Values estimated by a neural network for possibly hypothetical materials (not first-principles results):

With ML-r²SCAN+rVV10, we obtain for Ba2InSe4 (space group #2) a me* (DOS) of 1.81 m_0.

Calculations on Fm-3m LiCl(100) on Cmce BaB2Se6(001) with ML-r²SCAN+rVV10 yield an interface dipole of -0.14 eV.

Calculations on Sr3Ir2PtZn3 (space group #189) with ML-r²SCAN yield a D(EF) of 0.343 per eV per atom.

With ML-r²SCAN, we obtain for Sr4Np2Si2N9 (space group #13) a me* (DOS) of 6.7 m_0.

Calculations on BaSc4Al2Si3 (space group #55) with ML-r²SCAN yield a density of states at the Fermi energy of 0.547 per eV per atom.

With ML-r²SCAN, we obtain for YPd6Ge (space group #123) an ωp,min of 3.47 eV.

With ML-r²SCAN, we obtain for Sr2Ga2S5 (space group #61) a volume of 23.8 Å³ per atom.

Calculations on La2NiZrO6 (space group #149) with ML-r²SCAN yield an energy difference from the first conduction band to the next with the same spin of 0.02 eV.